We used a machine-learned model to estimate what the named method would give for every value below; these are not calculations or measurements. Some random noise has been added.

Going by ML-estimated r2SCAN+rVV10, the film-substrate work of separation (including relaxation, with the impurity remaining on the surface where it is more stable) for the Al<sub>3</sub>Sc(111)/SiC(11-20) (4H structure) interface after the addition of 2.8 atoms of F per square nanometre (remark: this method failed its lab check) should be 2.2 J m-2.
Entry for Sn(100) on ZrN(110) (rock salt structure) with a sheet density of 7.9e14 F atoms per cm² between them (remark: this method has passed no lab check, and failed one on pairs that react): ML-estimated r2SCAN+rVV10 work of separation (relaxed separated slabs minus the joined interface, per unit area, with the impurity on its preferred side) = 0.37 J m-2.
According to ML-estimated r2SCAN, the work of separation for RuO<sub>2</sub>(100) (rutile structure) covered first with C impurities at 7.2e14 cm⁻² and then with Ni(001) (remark: not checked against measurements) equals 1.3 J m-2.
Note that the ML-estimated r2SCAN+rVV10 relaxed work of adhesion for Ni(001) on Ta-terminated TaN(0001) (ε-TaN structure) with a sheet density of 1.3e15 N atoms per cm² trapped beneath the film (remark: this method has passed no lab check, and failed one on pairs that react) is about 2.1 J m-2.
Method: ML-estimated r2SCAN+rVV10; property: interfacial work of separation; structure: Zn(0001) bonded to V-terminated V<sub>3</sub>Si(111) (A15 structure) with 0.57 ML of S in between (remark: this method has passed no lab check, and failed one on pairs that react); value: about 0.70 J m-2.
For an overlayer of Ca(111) on Al-terminated V<sub>2</sub>AlC(0001) (211 MAX structure) with an amount of Cl equivalent to 1.14 ML at the buried interface (remark: not checked against measurements), ML-estimated r2SCAN gives the relaxed work of adhesion as 0.7 J m-2.
Note on Sr(001)/Ti-terminated TiB<sub>2</sub>(0001) (aluminium diboride structure) with 10.8 atoms of Cl per square nanometre between film and substrate (remark: not checked against measurements): relaxed adhesion energy (work per area to split the interface, minimized over which surface keeps the impurity) with ML-estimated r2SCAN is 0.6 J m-2.
Next is Nb(110) bonded to PtCoO<sub>2</sub>(01-12) (delafossite structure) with S at 0.50 monolayer coverage in between (remark: this method has passed no lab check, and failed one on pairs that react), where ML-estimated r2SCAN+rVV10 puts the work of separation (relaxed, with the impurity staying on whichever surface gives the lower energy) at 0.9 J m-2.
Turning to the Na(110)/LaAlO<sub>3</sub>(10-10) (rhombohedral perovskite structure) interface after the addition of a sheet density of 6.4e14 S atoms per cm² (remark: not checked against measurements), the ML-estimated r2SCAN relaxed work of separation (impurity left on the energetically preferred surface) amounts to about 0.40 J m-2.
In the ML-estimated r2SCAN+rVV10 description of Au(001) deposited over an amount of Zr equivalent to 0.55 ML on ZrSiO<sub>4</sub>(101) (zircon structure) (remark: this method failed a lab check: a work of adhesion's change between two substrates), the relaxed separation energy per unit area is 2.3 J m-2.
Method: ML-estimated r2SCAN; property: relaxed work of adhesion; structure: an interface holding N at 2/3 monolayer coverage between Sb(0001) and NiSi(011) (MnP structure) (remark: not checked against measurements); value: 0.86 J m-2.
Within ML-estimated r2SCAN, the relaxed film-substrate work of separation for Cr(110) on LiTaO<sub>3</sub>(10-10) (lithium niobate structure) with 5.0e14 atoms/cm² of S trapped beneath the film (remark: not checked against measurements) comes to 0.3 J m-2.
With ML-estimated r2SCAN+rVV10, the interfacial work of separation (both surfaces relaxed, impurity retained by the one that binds it more strongly) for Ir(111) in contact with Ti-terminated Ti<sub>5</sub>Si<sub>3</sub>(10-11) (Mn5Si3 structure) across an interface containing N impurities at 5.7e14 cm⁻² (remark: this method has passed no lab check, and failed one on pairs that react) is 3.47 J m-2.
For the Sn(100)/Co-terminated CoSi(111) (FeSi structure) interface after the addition of B at 0.64 monolayer coverage (remark: not checked against measurements), we find the ML-estimated r2SCAN work of adhesion (energy per area to part the interface into relaxed surfaces, leaving the impurity where the energy is lower) to be 1.09 J m-2.
In the ML-estimated r2SCAN description of the TiN(001)/Al-terminated V<sub>2</sub>AlC(0001) (211 MAX structure) boundary decorated with N at a dose of 1.3e15 cm^-2 (remark: not checked against measurements), the work of adhesion (energy per area to part the interface into relaxed surfaces, leaving the impurity where the energy is lower) is 1.3 J m-2.
At the ML-estimated r2SCAN+rVV10 level, the work of separation (relaxed separated slabs minus the joined interface, per unit area, with the impurity on its preferred side) for a film of NiAl(110) on HfN(001) (rock salt structure) with Mn at 13.1 atoms per nm² at the interface (remark: this method has passed no lab check, and failed one on pairs that react) is 4.4 J m-2.
Property: work of separation (relaxed, with the impurity staying on whichever surface gives the lower energy); system: the Tl(0001)/B-terminated TaB<sub>2</sub>(0001) (aluminium diboride structure) interface with 6.7 atoms of F per square nanometre (remark: not checked against measurements); ML-estimated r2SCAN value: 0.29 J m-2.
